Estimates for ideal, clean interfaces

- Pb(001) in contact with Mo-terminated Mo2B(001): ML-estimated r²SCAN+rVV10 (remark: this method has passed no lab check, and failed one on pairs that react) ideal work of separation 2.15 J m-2